At the ML-HSE06 with spin–orbit coupling level, the Al0.8125Ga0.1875As0.9375P0.0625/Al0.4375Ga0.5625As0.375P0.625 heterojunction, strained to AlAs0.99Sb0.01 (110) (remark: this method failed a lab check) shows a barrier height for holes going from Al0.8125Ga0.1875As0.9375P0.0625 to Al0.4375Ga0.5625As0.375P0.625 of -0.06 eV.

At the ML-HSE06 with spin–orbit coupling level, Hg0.3125Zn0.6875Se0.375Te0.625/Hg0.6875Zn0.3125Te on CdS0.5Te0.5(001) (remark: this method failed a lab check) shows a barrier height for holes going from Hg0.3125Zn0.6875Se0.375Te0.625 to Hg0.6875Zn0.3125Te of -0.38 eV.

At the ML-HSE06 with spin–orbit coupling level, the GaAs0.5Sb0.5/aluminum phosphide heterojunction, strained to InP (001) (remark: this method failed a lab check) shows a barrier height for holes going from GaAs0.5Sb0.5 to AlP of 1.06 eV.

At the ML-HSE06 with spin–orbit coupling level, the indium phosphide/Zn0.3125Mg0.6875Te heterojunction, strained to Cd0.875Mg0.125Se (110) (remark: this method failed a lab check) shows a barrier height for holes going from InP to Zn0.3125Mg0.6875Te of 0.15 eV.

According to ML-HSE06 with spin–orbit coupling, the Si0.46875Ge0.46875Sn0.0625/germanium heterojunction, strained to GaAs (110) (remark: this method failed a lab check) has a barrier height for holes going from Si0.46875Ge0.46875Sn0.0625 to Ge of -0.26 eV.

According to ML-HSE06 with spin–orbit coupling, the MgS0.5625Se0.4375/aluminum arsenide heterojunction, strained to Ge (110) (remark: this method failed a lab check) has a barrier height for holes going from MgS0.5625Se0.4375 to AlAs of -1.82 eV.

According to ML-HSE06 with spin–orbit coupling, the indium arsenide/GaAs0.3125P0.6875 heterojunction, strained to AlP0.875Sb0.125 (001) (remark: this method failed a lab check) has a barrier height for holes going from InAs to GaAs0.3125P0.6875 of 0.69 eV.

At the ML-HSE06 with spin–orbit coupling level, the germanium/Si0.28125Ge0.65625Sn0.0625 heterojunction, strained to GaAs (001) (remark: this method failed a lab check) shows a barrier height for holes going from Ge to Si0.28125Ge0.65625Sn0.0625 of 0.12 eV.

At the ML-HSE06 with spin–orbit coupling level, the Si0.96875Sn0.03125/Si0.28125Ge0.71875 heterojunction, strained to Si0.25Ge0.75 (001) (remark: this method failed a lab check) shows a barrier height for holes going from Si0.96875Sn0.03125 to Si0.28125Ge0.71875 of -0.33 eV.

At the ML-HSE06 with spin–orbit coupling level, GaAs0.3125Sb0.6875/In0.3125Al0.4375Ga0.25As0.75P0.25 on GaAs(110) (remark: this method failed a lab check) shows a barrier height for holes going from GaAs0.3125Sb0.6875 to In0.3125Al0.4375Ga0.25As0.75P0.25 of 1.11 eV.

According to ML-HSE06 with spin–orbit coupling, the In0.25Ga0.75N/In0.1875Ga0.8125N heterojunction, strained to GaN (0001) (remark: this method failed a lab check) has a barrier height for holes going from In0.25Ga0.75N to In0.1875Ga0.8125N of 0.07 eV.

According to ML-HSE06 with spin–orbit coupling, the aluminum phosphide/indium arsenide heterojunction, strained to GaAs (001) (remark: this method failed a lab check) has a barrier height for holes going from AlP to InAs of -1.21 eV.